| Crystal | Space group | Method | Bulk modulus [GPa] |
|---|---|---|---|
| V3RhO9 | C2/c | ML-r²SCAN | 45.0 |